At the ML-r²SCAN level, SrMg5AlZnSn2Au (space group P4mm) (remark: probably metallic, and in good metals electrons carry most of the heat) shows a minimal lattice thermal conductivity (k_min) of 0.64 W/m·K.